Machine-learning estimates, not calculations

formula, symmetry, case, theory, result
"Hf0.5Zr0.5O2 in hafnia's polar orthorhombic form, with Hf and Zr in alternate (001) planes", -, Sr atom occupying a Zr site paired with a vacant Zr site, ML-estimated HSE06, binding energy (positive if they attract) (between neutral defects) 1.73 eV
zinc-blende AlAs, F-43m, nearest-neighbour configuration of an empty As lattice site and the Co_i defect, estimated HSE06, neutral-state association energy 2.16 eV
hexagonal La2O3, -, hafnium on the lanthanum site paired with a Hf_La substitution, surrogate HSE06, binding energy (positive if they attract) (Fermi level at the conduction band's bottom) 0.34 eV
bixbyite In2O3, Ia-3, P substituting for O paired with W substituting for In, ML-estimated HSE06, complex binding energy with E_F at the host's own trapped hole's level -3.75 eV
hexagonal GaN, -, single Li interstitial paired with Hf on the Ga sublattice at nearest-neighbour distance, surrogate HSE06, "complex binding energy, Hf_Ga(+1) + Li_i(+1) → Hf_Ga–Li_i(+2) -0.39 eV"
cubic diamond (C), -, pair made of vanadium at an interstitial site and substitutional silicon, ML-estimated DFT-HSE06, binding energy (positive if they attract) (Fermi level at the conduction band's bottom) 1.14 eV
beta-gallium oxide, C2/m, interstitial vanadium atom adjacent to hafnium at the gallium position, ML-estimated HSE06 hybrid DFT, "E_bind (E_F at the CBM, energy cost of separating the pair) 0.13 eV"
wurtzite AlN, -, P on Al's site next to a vacancy of Al, surrogate HSE06, fixed-charge binding energy for P_Al(+2) + v_Al(-3) → P_Al–v_Al(-1) 3.47 eV